Estimates from a network trained on simulations for real and hypothetical materials (not first-principles results).

ML-HSE06 run on AgBe₄Li₂Ba₂As₃S₃ (10-12) surface in P6₃/mmc, from the bulk band edges finished: ionization potential (IP) = 4.08 eV
ML-r²SCAN+U run on TlVO(SO4)2 in P212121, (101) surface, from the bulk band edges finished: ionization potential (IP) = 7.94 eV
ML-HSE06 run on VKCs₂Br₆ (110) surface in Fm-3m, from the bulk band edges finished: ionization potential (IP) = 6.84 eV
ML-HSE06 run on TmSb₂S₄F (10-1) surface in C2/m, from the bulk band edges (remark: 4f levels left out) finished: ionization potential (IP) = 5.76 eV
ML-r²SCAN+rVV10 run on TlAgCd2S4 in Pmn21, (001) surface, from the bulk band edges finished: ionization potential (IP) = 5.83 eV
ML-r²SCAN run on RbInMo2O8 in P-3m1, (0001) surface, from the bulk band edges finished: ionization potential (IP) = 6.74 eV
ML-HSE06 run on strontium telluride (321) surface in Pm-3m, from the bulk band edges finished: ionization potential (IP) = 4.08 eV
ML-HSE06 run on TiRa₆O₈ (111) surface in Fm-3m, from the bulk band edges finished: ionization potential (IP) = 2.59 eV
ML-HSE06 run on Mn₂SrAs₂ (100) surface in Pnma, from the bulk band edges finished: ionization potential (IP) = 3.83 eV
ML-r²SCAN+rVV10 run on ScGdCs₂Se₂S₂ (01-12) surface in R-3m, from the bulk band edges finished: ionization potential (IP) = 4.40 eV
ML-r²SCAN run on AgSeO4 in C2/c, (010) surface, from the bulk band edges finished: ionization potential (IP) = 8.04 eV
ML-r²SCAN run on V₂Cu₃S₈ (010) surface in P-1, from the bulk band edges finished: ionization potential (IP) = 5.92 eV
ML-r²SCAN run on In₄BaTe₇ (100) surface in P4/mbm, from the bulk band edges finished: ionization potential (IP) = 5.69 eV
ML-HSE06 run on Ca₈Ge₇SiO₂₄ (111) surface in P4₂/mnm, from the bulk band edges finished: ionization potential (IP) = 6.80 eV
ML-r²SCAN+U run on SrMn₂Sb₂O₈ (10-14) surface in R-3, from the bulk band edges finished: ionization potential (IP) = 5.71 eV
ML-r²SCAN run on MgAg₂GeS₄ (100) surface in I-4, from the bulk band edges finished: ionization potential (IP) = 6.85 eV
ML-HSE06 run on ScCaIO₆ (11-22) surface in P-31c, from the bulk band edges finished: ionization potential (IP) = 8.32 eV
ML-HSE06 run on Cu₃CdMgEu₃Pr₃S₁₁ (001) surface in C2, from the bulk band edges (remark: 4f levels left out) finished: ionization potential (IP) = 4.90 eV
ML-HSE06 run on NaNdSe2 in R-3m, (10-17) surface, from the bulk band edges (remark: 4f levels left out) finished: ionization potential (IP) = 5.39 eV
ML-r²SCAN run on α-PbO2-type magnesium fluoride (010) surface, from the bulk band edges finished: ionization potential (IP) = 9.39 eV
ML-HSE06 run on TiGe₂O₆ (101) surface in C2/c, from the bulk band edges finished: ionization potential (IP) = 9.27 eV
ML-r²SCAN+rVV10 run on Mo₄Hf₃S₁₄ (11-22) surface in P312, from the bulk band edges finished: ionization potential (IP) = 5.64 eV
ML-r²SCAN run on cadmium uranate (001) surface in Cmmm, from the bulk band edges finished: ionization potential (IP) = 6.37 eV
ML-r²SCAN run on DyO₂H₂Br (010) surface in Pbcn, from the bulk band edges (remark: 4f levels left out) finished: ionization potential (IP) = 7.09 eV
ML-HSE06 run on GeTe₂O₆ (11-1) surface in C2/c, from the bulk band edges finished: ionization potential (IP) = 7.45 eV
ML-HSE06 run on Ni₃Ge₅Se₂S₃ (001) surface in P2₁/c, from the bulk band edges finished: ionization potential (IP) = 5.33 eV
ML-r²SCAN run on BiCuCaSe3 in P21/m, (100) surface, from the bulk band edges finished: ionization potential (IP) = 4.37 eV
ML-r²SCAN+rVV10 run on RbOH·4H₂O (010) surface in P2₁/c, from the bulk band edges finished: ionization potential (IP) = 6.13 eV
ML-HSE06 run on lanthanum arsenate (210) surface in Pnma, from the bulk band edges finished: ionization potential (IP) = 8.73 eV
ML-HSE06 run on Ta₂CaSr₃O₉ (20-21) surface in P-3m1, from the bulk band edges finished: ionization potential (IP) = 5.91 eV
ML-r²SCAN run on Sr3In(AlO3)3 in R-3, (11-20) surface, from the bulk band edges finished: ionization potential (IP) = 4.47 eV
ML-HSE06 run on PdCs₂As₂ (130) surface in Cmcm, from the bulk band edges finished: ionization potential (IP) = 2.70 eV